| formula | symmetry | functional | result |
|---|---|---|---|
| Ni$_3$In$_3$Ca$_8$Sr$_4$ | Pmna, No. 53 | ML-r2SCAN | unscreened plasma frequency 1.66 eV |
| Co$_6$Al$_2$Hf$_3$Y$_3$Ca$_{10}$ | R-3m, No. 166 | ML-r2SCAN, from the Fermi surface | ⟨ω$_p$⟩ 1.84 eV |
| Ba6Ag5 | Immm | ML-r2SCAN | unscreened plasma frequency 2.81 eV |
| Zn$_2$CuRuY | I-4m2, No. 119 | ML-r2SCAN | unscreened plasma frequency 3.96 eV |
| AgPd$_5$Mg$_2$ | I4/mmm, No. 139 | ML-r2SCAN | unscreened plasma frequency 5.09 eV |
| Mn3Fe8Ru | P3m1 | ML-r2SCAN | unscreened plasma frequency 2.74 eV |
| AgMnSrP | P4/nmm, No. 129 | ML-r2SCAN+rVV10 | unscreened plasma frequency 2.43 eV |
| MnCo$_2$S$_4$ | Imma, No. 74 | ML-r2SCAN | unscreened plasma frequency 1.77 eV |
| RuLa$_2$ | Pnma, No. 62 | ML-r2SCAN | unscreened plasma frequency 2.47 eV |
| FeMnLa$_4$Si$_4$ | I-43d, No. 220 | ML-r2SCAN | unscreened plasma frequency 1.34 eV |
| Pt$_4$Ca$_4$La$_3$ | Immm, No. 71 | ML-r2SCAN | unscreened plasma frequency 2.45 eV |
| Ag$_5$La$_4$Sr | P4/mmm, No. 123 | ML-r2SCAN | unscreened plasma frequency 4.07 eV |
| AuAgBa$_3$ | C2/m, No. 12 | ML-r2SCAN | unscreened plasma frequency 2.02 eV |
| Mg$_2$CaLi$_2$Si$_2$ | R-3m, No. 166 | ML-r2SCAN | unscreened plasma frequency 1.12 eV |
| IrMnBa$_2$ | R3m, No. 160 | ML-r2SCAN+rVV10 | unscreened plasma frequency 1.96 eV |
| Au$_{15}$SnY$_4$Ca$_4$ | Pmmm, No. 47 | ML-r2SCAN | unscreened plasma frequency 3.83 eV |
| CdAg$_2$Mg$_2$ | P4/mbm, No. 127 | ML-r2SCAN | unscreened plasma frequency 6.67 eV |
| Co$_3$S$_4$ (tricobalt tetrasulfide) | C2/m, No. 12 | ML-r2SCAN | unscreened plasma frequency 0.63 eV |
| HfCaSc$_2$As$_4$ | P2/m, No. 10 | ML-r2SCAN | unscreened plasma frequency 2.29 eV |
| Pt$_3$Pd$_{10}$CuGaHf | P-1, No. 2 | ML-r2SCAN | unscreened plasma frequency 3.36 eV |
| PdAg$_2$Mg$_{15}$Y$_5$La$_2$ | Pmn2$_1$, No. 31 | ML-r2SCAN | unscreened plasma frequency ω$_p$ from the r²SCAN functional 2.27 eV |
| Sn$_{10}$Pd$_2$La | Cmcm, No. 63 | ML-r2SCAN | unscreened plasma frequency 3.34 eV |
| La$_5$Si$_2$Bi | I4/mcm, No. 140 | ML-r2SCAN | unscreened plasma frequency 1.75 eV |
| Mo$_2$BiAsS$_4$ | P4/nmm, No. 129 | ML-r2SCAN+U | unscreened plasma frequency 3.09 eV |
| MgSc3CdBi3 | Pm-3m | ML-r2SCAN | unscreened plasma frequency 3.14 eV |
| Ni$_8$Cu$_{32}$Ti$_{21}$Sc$_3$ | I4mm, No. 107 | ML-r2SCAN | unscreened plasma frequency 2.09 eV |
| InZnCu$_2$ | Fm-3m, No. 225 | ML-r2SCAN | unscreened plasma frequency 8.48 eV |
| BiAg$_5$S$_6$ | C2/m, No. 12 | ML-r2SCAN | unscreened plasma frequency 3.03 eV |
| Co$_4$Nd$_2$CaSr | Pmm2, No. 25 | ML-r2SCAN | unscreened plasma frequency 1.63 eV |
| CaLaNi3 | Cmcm | ML-r2SCAN | unscreened plasma frequency 2.74 eV |
| Ca2Mg2Ru | I4/mmm | ML-r2SCAN+rVV10, from the Fermi surface | ⟨ω$_p$⟩ 4.37 eV |
| Au$_6$Sn$_5$Ag$_4$Ga$_3$ | P-4m2, No. 115 | ML-r2SCAN | unscreened plasma frequency 5.85 eV |